Surrogate-model predictions for materials that may not exist (not simulated directly):

ML-r²SCAN+rVV10 with HSE06 band edges run on Cd(0001) on YTaO4(010) (M′-fergusonite structure) finished: electron barrier height = 0.96 eV
ML-r²SCAN+rVV10 with HSE06 band edges run on Ni(111) on HfGeO4(001) (scheelite structure) finished: electron barrier height = 2.09 eV
ML-r²SCAN+rVV10 with HSE06 band edges run on Zn (0001)/BaO-terminated BaSnO3 (001) (cubic perovskite structure) stack finished: electron barrier height = -0.26 eV
ML-r²SCAN+rVV10 with HSE06 band edges run on Fe(110) on Mg2SiO4(100) (olivine structure) finished: electron barrier height = 3.05 eV
ML-r²SCAN+rVV10 with HSE06 band edges run on Ag (001)/PbWO4 (001) (scheelite structure) stack finished: electron barrier height = 1.09 eV
ML-r²SCAN+rVV10 with HSE06 band edges run on Au (001)/CaTiO3 (100) (orthorhombic perovskite structure) stack finished: electron barrier height = 0.62 eV
ML-r²SCAN+rVV10 with HSE06 band edges run on Pt3Sn(111) on Sn-ended CaSnO3(010) (orthorhombic perovskite structure) finished: electron barrier height = 1.89 eV
ML-r²SCAN+rVV10 with HSE06 band edges run on Al3Sc (111)/TiO2 (101) (anatase structure) stack finished: electron barrier height = 0.04 eV
ML-r²SCAN+rVV10 with HSE06 band edges run on CuZn(110) on LiGaO2(010) (β-NaFeO2 structure) finished: electron barrier height = 1.66 eV
ML-r²SCAN+rVV10 with HSE06 band edges run on Mg(0001) on Si3N4(10−10) (α-silicon nitride structure) finished: electron barrier height = 3.46 eV
ML-r²SCAN+rVV10 with HSE06 band edges run on Zn (0001)/Ca-terminated CaZrO3 (010) (orthorhombic perovskite structure) stack finished: electron barrier height = 1.88 eV
ML-r²SCAN+rVV10 with HSE06 band edges run on Ti (0001)/ZrO2 (−111) (baddeleyite structure) stack finished: electron barrier height = 1.03 eV
ML-r²SCAN+rVV10 with HSE06 band edges run on CuZn (110)/Y2SiO5 (001) (X2 oxyorthosilicate structure) stack finished: electron barrier height = 3.22 eV
ML-r²SCAN+rVV10 with HSE06 band edges run on Ag(111) on LiYF4(112) (scheelite structure) finished: electron barrier height = 4.11 eV
ML-r²SCAN+rVV10 with HSE06 band edges run on Cu (001)/LaInO3 (010) (orthorhombic perovskite structure) stack finished: electron barrier height = 2.00 eV
ML-r²SCAN+rVV10 with HSE06 band edges run on Bi (0001)/SiO2 (110) (rutile structure) stack finished: electron barrier height = 2.85 eV
ML-r²SCAN+rVV10 with HSE06 band edges run on RuAl (110)/ZnO (11−20) (wurtzite structure) stack finished: electron barrier height = -0.04 eV
ML-r²SCAN+rVV10 with HSE06 band edges run on CuPd (110)/SiC (11−20) (4H structure) stack finished: electron barrier height = 1.68 eV
ML-r²SCAN+rVV10 with HSE06 band edges run on Mg(0001) on NaCl(001) (rock salt structure) finished: electron barrier height = 2.61 eV
ML-r²SCAN+rVV10 with HSE06 band edges run on Ni(001) on CeO2(111) (fluorite structure) finished: electron barrier height = 0.82 eV
ML-r²SCAN+rVV10 with HSE06 band edges run on Nb(110) on MgWO4(010) (wolframite structure) finished: electron barrier height = 0.51 eV
ML-r²SCAN+rVV10 with HSE06 band edges run on Bi (0001)/Sn-terminated CaSnO3 (010) (orthorhombic perovskite structure) stack finished: electron barrier height = 1.43 eV
ML-r²SCAN+rVV10 with HSE06 band edges run on Cr (110)/LaOCl (001) (matlockite structure) stack finished: electron barrier height = 1.39 eV
ML-r²SCAN+rVV10 with HSE06 band edges run on Al (111)/Y2Si2O7 (111) (thortveitite structure) stack finished: electron barrier height = 1.80 eV